# Machine-learning estimates for possibly hypothetical materials

Formula & Space group & Method & Volumetric mass density [g/cm³] \\
\hline
intermetallic HfAg2Pd3Au6 & R3m & ML-r²SCAN & 15.4 \\
Ta3Cr2SiB3W2 & P-6m2 & ML-r²SCAN & 13.3 \\
Cd2SiGeN4 & Pc & ML-r2SCAN+rVV10 & 6.39 \\
U2O5(SeO4) & P21/c & ML-HSE06+D3 & 6.02 \\
Ca5Au & P4/mmm & ML-r²SCAN & 2.99 \\
intermetallic BaSrFe2Co2 & P213 & ML-r²SCAN & 5.63 \\
intermetallic LaMgCo & Pmma & ML-r²SCAN & 5.10 \\
SrGaFe3SI5 & R-3 & ML-r²SCAN & 4.54 \\
intermetallic WNi6Rh2 & C2/m & ML-r²SCAN & 11.6 \\
Th5TaTi10Mo2N8 & I4/mmm & ML-PBEsol & 9.1 \\
BaAl2(PS4)2F2 & P212121 & ML-r²SCAN & 2.59 \\
hafnium tantalum oxide (Hf2Ta2O9) & Amm2 & ML-HSE06 & 8.96 \\
titanium manganese cobalt antimonide (Ti2MnCoSb2) & I-42d & ML-r²SCAN & 7.01 \\
ScSb24As7S48 & Cm & ML-r²SCAN & 4.13 \\
zirconium molybdenum boride (Zr3MoB5) & Imma & ML-r²SCAN & 6.76 \\
SeAuSn2Bi4 & Pmn21 & ML-r2SCAN+rVV10 & 9.3 \\
AlInSn2Pd11Pt9 & Pmn21 & ML-r2SCAN+rVV10 & 14.9 \\
copper bismuth oxide (Cu4Bi2O) & P21/m & ML-r2SCAN+rVV10 & 9.5 \\
La2GeTe & Cmcm & ML-r²SCAN & 6.16 \\
TaSb3O7 & P1 & ML-r2SCAN+rVV10 & 6.67 \\
BaEuGe3Rh & Pca21 & ML-r²SCAN & 6.92 \\
intermetallic BaY2Os & Cmcm & ML-r²SCAN & 6.30 \\
YRu(BO3)2 & R-3 & ML-r2SCAN+U & 4.82 \\
silver lead gold selenide (Ag2Pb3Au4Se) & P-6 & ML-r2SCAN+rVV10 & 12.7 \\